# Properties predicted by machine learning for materials that may not exist

When Hf<sub>2</sub>Zn<sub>6</sub>Ge<sub>3</sub> (P-43m, #215) is calculated with ML-r²SCAN, the plasma frequency is 3.5 eV.

When CsK<sub>2</sub>BP<sub>2</sub>(1 1 1) surface (C2/c, #15) is calculated with ML-r2SCAN+rVV10, the surface energy is 0.3 J/m^2.